## CaY2TiO6 [R3]
ML-r²SCAN results
ε∞: 4.2

## AlF6NiRb [C2/m]
ML-r²SCAN+rVV10 results
predicted electronic band gap: 3.5 eV

## PbTi0.5Zr0.5O3/BiLuO3 heterojunction, (001) orientation, at the in-plane lattice constant of PrScO3
an ML model of a dielectric-dependent hybrid with spin–orbit coupling results
remark: this method failed a lab check
band offset VBM(PbZr0.5Ti0.5O3) − VBM(BiLuO3): -0.2 eV

## H6O10STi2 [C2/c]
ML-r²SCAN results
predicted electronic band gap: 3.4 eV

## Ni14ScZn [Amm2]
ML-r²SCAN results
Drude plasma energy ħΩ_p: 3.9 eV

## amorphous Al2O3–BaO–Ga2O3 (42.4 mol% Al2O3, 40 mol% BaO, 17.6 mol% Ga2O3)
ML-r²SCAN with HSE06's shift results
remark: a learned potential made the glass; this method failed a lab check
predicted Eg (Tauc): 4.8 eV

## monolayer h-BN on Pt(100)
ML-r²SCAN+rVV10 results
unrelaxed interfacial cleavage energy: 0.5 J/m^2

## (001)-oriented Al2N3NaZn surface [P2_1/c], from the bulk band edges
ML-HSE results
valence band maximum below the vacuum level: 3.9 eV

## FeMoO6Y2 [P2_1/c]
ML-r²SCAN+U results
effective mass (holes): 4 m_e

## amorphous Ga30La8Sb27Te35 (at.%)
ML-r²SCAN+rVV10 results
remark: a learned potential made the glass
formation energy relative to the pure elements: -0.3 eV atom⁻¹

## scheelite-structured LiYF4(112)/Tl(0001) interface
ML-r²SCAN+rVV10 with HSE06 band edges results
electron injection barrier: 3.4 eV

## (101)-oriented AlCrNa2O4 surface [P2/m], from the bulk band edges
ML-HSE results
valence band maximum below the vacuum level: 5.0 eV

## SiO2(101) [I-42d] covered by InAs(110) [F-43m]
ML-r²SCAN+rVV10 results
remark: this method failed a lab check
work of separation (WoS): 1.5 J/m^2

## Li4SrLa15Co4O32 [C2]
ML-r²SCAN+U results
bulk modulus K: 127 GPa

## amorphous In2O3-La2O3-B2O3 (molar ratio 65:22:13)
ML-r²SCAN results
remark: a learned potential made the glass
dielectric constant κ (static): 17

## Bi0.5La0.5LuO3/CaZrO3 heterojunction, (001) orientation, at the in-plane lattice constant of KNbO3
an ML model of a dielectric-dependent hybrid with spin–orbit coupling results
remark: this method failed a lab check
band offset CBM(CaZrO3) − CBM(La0.5Bi0.5LuO3): 0.9 eV

## crystalline ZrOs on amorphous HfSiO4 with 7 O/nm² between them
ML-r²SCAN results
remark: a learned potential made the glass
work of separation with slabs frozen at the interface geometry: 2.2 J/m^2

## BaSi4Sn4Y [P2]
ML-r²SCAN results
Drude plasma energy ħΩ_p: 3.1 eV

## hafnium(IV) oxynitrate [C2/m]
ML-r²SCAN+rVV10 results
E_f: -1.3 eV atom⁻¹

## Ge6Ni9Rb3Zn [C2/m]
ML-r²SCAN results
αV/3 at room temperature: 17 ×10⁻⁶ K⁻¹

## CLuN2O2Y [P3m1], 300 K
ML-r²SCAN results
κ_lat without phonon-isotope scattering: 7 W/(m·K)

## As3Pt2S [C2/m]
ML-r²SCAN+rVV10 results
modulus of rigidity (G): 45 GPa

## P-6m2 InSe(0001) on P-4m2 AlInP2(100) [zincblende (110)]
ML-r²SCAN+rVV10 results
remark: this method failed a lab check
work of separation (WoS): 0.2 J/m^2

## amorphous In24Bi12Se64 (at.%)
ML-r²SCAN+rVV10 results
remark: a learned potential made the glass
elastic modulus: 28 GPa

## β-YF3-structured YF3(111)/Ir(111) interface
ML-r²SCAN+rVV10 with HSE06 band edges results
electron injection barrier: 4.9 eV

## Sb2Te3(0001) [R-3m]/GaP(111)A [F-43m] heterojunction, coincidence cell 3
ML-r²SCAN+rVV10 with HSE06 band edges results
band offset VBM(Sb2Te3) − VBM(GaP): 0.1 eV

## ZrRu2 contact on diamond(100)
ML-r²SCAN results
interfacial energy: 3.5 J/m^2

## (121)-oriented C18H17NO4 surface [P2_1]
ML-r²SCAN results
valence band maximum below the vacuum level: 5.5 eV

## In0.3125Al0.5Ga0.1875As/AlAs0.25Sb0.75 on GaAs(001)
ML-HSE06 with spin–orbit coupling results
remark: this method failed a lab check
band offset VBM(In0.3125Al0.5Ga0.1875As) − VBM(AlAs0.25Sb0.75): -0.7 eV

## β-Ga1.75In0.25O3/β-Ga0.5Al1.5O3 heterojunction, (001) orientation, at the in-plane lattice constant of β-Al1.25Ga0.75O3
an ML model of a dielectric-dependent hybrid with spin–orbit coupling results
remark: this method failed a lab check
band offset CBM(β-Al1.5Ga0.5O3) − CBM(β-In0.25Ga1.75O3): 1.7 eV

## In0.1875Al0.8125N/GaN on Al0.25Ga0.75N(0001)
ML-HSE06 with spin–orbit coupling results
remark: this method failed a lab check
band offset CBM(GaN) − CBM(In0.1875Al0.8125N): -0.3 eV

## (110)-oriented cadmium germanium diarsenide surface [I-42d]
an ML model of the study of adsorption in HSE06+D4 (starting from r²SCAN+rVV10's structures) results
oxygen adsorption energy E_ads at the HSE06-D4 level: 1.0 eV